According to ML-r2SCAN meta-GGA, a Bi3Rh/amorphous hafnium oxide gate stack (remark: a learned potential made the glass) has a work of separation with slabs frozen at the interface geometry of 0.16 J m⁻².
At the ML-r2SCAN meta-GGA level, SrAu2O4 (strontium gold oxide) (space group Pm) shows an electronic dielectric permittivity εel (r2SCAN meta-GGA) of 5.82.
According to ML-r2SCAN with HSE06 band edges, BaSi on Ge(111) (remark: this method failed a lab check) has a φBn of 0.62 eV.
At the ML-HSE06 hybrid DFT level, cesium bromate (CsBrO3) (space group R3m) shows an estimated energy gap of 5.62 eV.